Machine-learning estimates (not first-principles results)

* Sr₃Ag₂Bi₄ (C2/m): ML-r²SCAN+rVV10 estimated band gap Eg 0.00 eV
* InZn (P63mc): ML-r2SCAN estimated band gap Eg 0.00 eV
* In0.375Ga0.625As/In0.5Al0.5P on GaAs(110): ML-HSE06+SOC (remark: this method failed a lab check) valence band discontinuity ΔEv (positive if higher in In₀.₃₇₅Ga₀.₆₂₅As) 0.93 eV
* W2Al (Pnma), (210) surface: ML-RPBE DFT-RPBE adsorption energy E_ads of C 1.15 eV